Q: What does ML-r²SCAN shifted to the HSE06 gap + SOC give for CsScW₂O₈ (#147)?
A: The refractive index at long wavelengths is 1.77.

Task: estimate the ML-r²SCAN+rVV10 shifted to the HSE06 gap result for CsCu₂NbSe₄ (#40).
Answer: refractive index at long wavelengths 2.50

Q: What does ML-r²SCAN+U shifted to the HSE06 gap give for Ba3Nb5Ge10Bi2O30 (P21/c)?
A: The refractive index at long wavelengths is 2.32.

Task: estimate the ML-r²SCAN shifted to the HSE06 gap result for CuScBr₅ (#15).
Answer: refractive index at long wavelengths 2.15

Q: What does ML-r²SCAN+rVV10 shifted to the HSE06 gap give for Cs₂PtBr₃F (#38)?
A: The refractive index at long wavelengths is 1.74.

Task: estimate the ML-r²SCAN+rVV10 shifted to the HSE06 gap result for AgAuSc2O4 (P2/m).
Answer: refractive index at long wavelengths 2.38

Task: estimate the ML-r²SCAN+rVV10 shifted to the HSE06 gap result for NaBr11 (P-1).
Answer: refractive index at long wavelengths 2.33

Task: estimate the ML-r²SCAN shifted to the HSE06 gap result for CdBeS₂ (#122).
Answer: refractive index at long wavelengths 2.29

Task: estimate the ML-r²SCAN+rVV10 shifted to the HSE06 gap result for lanthanum sulfide (#70).
Answer: refractive index at long wavelengths 2.33

Q: What does ML-r²SCAN+U shifted to the HSE06 gap give for NaMn₃TlF₈ (#8)?
A: The refractive index at long wavelengths is 1.571.

Q: What does ML-r²SCAN+rVV10 shifted to the HSE06 gap give for Cs₂PtI₃Cl (#38)?
A: The refractive index at long wavelengths is 1.87.

Task: estimate the ML-r²SCAN+U+rVV10 shifted to the HSE06 gap result for Cs14Na2CuOs7Br46 (P-1).
Answer: refractive index at long wavelengths 2.15

Task: estimate the ML-r²SCAN+rVV10 shifted to the HSE06 gap result for La3Te2SeBr3 (P321).
Answer: refractive index at long wavelengths 2.55

Q: What does ML-r²SCAN shifted to the HSE06 gap give for C₂₂H₂₄N₄NiO₈ (#2)?
A: The refractive index at long wavelengths is 1.73.

Task: estimate the ML-r²SCAN+rVV10 shifted to the HSE06 gap result for KAuPSeS₂ (#139).
Answer: refractive index at long wavelengths 2.39

Q: What does ML-r²SCAN+rVV10 shifted to the HSE06 gap give for InF₂(BF₄) (#15)?
A: The refractive index at long wavelengths is 1.414.

Q: What does ML-r²SCAN+rVV10 shifted to the HSE06 gap give for LaY₃Te₆ (#11)?
A: The refractive index at long wavelengths is 3.02.

Task: estimate the ML-r²SCAN+rVV10 shifted to the HSE06 gap result for K₂SnH₆Se₄S₂ (#5).
Answer: refractive index at long wavelengths 2.03

Q: What does ML-r²SCAN+U+rVV10 shifted to the HSE06 gap give for CsLiFe₂Br₈ (#2)?
A: The refractive index at long wavelengths is 1.90.

Q: What does ML-r²SCAN+U shifted to the HSE06 gap give for Sr₂MoF₈ (#12)?
A: The refractive index at long wavelengths is 1.540.

Q: What does ML-r²SCAN+rVV10 shifted to the HSE06 gap give for CsGdTeS (R3m)?
A: The refractive index at long wavelengths is 2.37.

Q: What does ML-r²SCAN shifted to the HSE06 gap give for Ba₂AmSbO₆ (#166)?
A: The refractive index at long wavelengths is 1.96.

Q: What does ML-r²SCAN+U shifted to the HSE06 gap give for Cu₂Fe₂Hf₄O₁₃ (#11)?
A: The refractive index at long wavelengths is 2.12.

Task: estimate the ML-r²SCAN+rVV10 shifted to the HSE06 gap result for Rb2ScGaBr6 (R-3).
Answer: refractive index at long wavelengths 1.92

Q: What does ML-r²SCAN+rVV10 shifted to the HSE06 gap give for H₅IrC₄IO₂ (#2)?
A: The refractive index at long wavelengths is 2.06.

Task: estimate the ML-r²SCAN shifted to the HSE06 gap result for TlGe₃MgO₇ (#146).
Answer: refractive index at long wavelengths 1.86

Q: What does ML-r²SCAN+rVV10 shifted to the HSE06 gap give for CsAgZnS2 (Cmme)?
A: The refractive index at long wavelengths is 2.20.

Task: estimate the ML-r²SCAN+rVV10 shifted to the HSE06 gap result for Zn₂Cr₅(PO₄)₆ (#2).
Answer: refractive index at long wavelengths 1.79

Task: estimate the ML-r²SCAN shifted to the HSE06 gap result for CaSnO₂S (#99).
Answer: refractive index at long wavelengths 2.09

Q: What does ML-r²SCAN+rVV10 shifted to the HSE06 gap give for Cs₂TlAsBr₆ (#225)?
A: The refractive index at long wavelengths is 2.43.

Q: What does ML-r²SCAN+rVV10 shifted to the HSE06 gap give for RbKF₂ (#194)?
A: The refractive index at long wavelengths is 1.415.

Q: What does ML-r²SCAN+rVV10 shifted to the HSE06 gap give for RbLaGeS₃ (#11)?
A: The refractive index at long wavelengths is 2.38.